Estimates for ideal, clean interfaces

Task: estimate the ML-estimated r2SCAN+rVV10 result for cubic Au(100) on top of rhombohedral B13C2(01-12).
Answer: work of separation per unit area 2.85 J m-2

Task: estimate the ML-estimated r2SCAN+rVV10 result for monoclinic Nb2Se(100) on top of hexagonal ThIr5(11-21).
Answer: work of separation per unit area 3.23 J m-2

Q: What does ML-estimated r2SCAN+rVV10 give for cubic Pd(110) on top of orthorhombic W2C(010)?
A: The work of separation per unit area is 4.55 J m-2.

Q: What does ML-estimated r2SCAN+rVV10 give for orthorhombic MoO3(100) on top of rhombohedral RbLaO2(0001)?
A: The work of separation per unit area is 0.61 J m-2.

Q: What does ML-estimated r2SCAN+rVV10 give for hexagonal ZrTe(10-11) on top of monoclinic ScTaO4(110) (remark: this method failed a lab check: work of separation)?
A: The work of separation per unit area is 1.68 J m-2.

Task: estimate the ML-estimated r2SCAN+rVV10 result for cubic Pb(100) on top of cubic YPt3(111).
Answer: work of separation per unit area 2.16 J m-2

Task: estimate the ML-estimated r2SCAN+rVV10 result for Cmcm Gd3NbO7(100) on Fm-3m Cs2PtCl6(100).
Answer: work of separation per unit area 1.06 J m-2

Q: What does ML-estimated r2SCAN+rVV10 give for a Cu3Au(111)/GeO2(0001) (quartz type) stack (remark: this method failed a lab check: a work of adhesion's change between two substrates)?
A: The interface separation energy is 0.64 J m-2.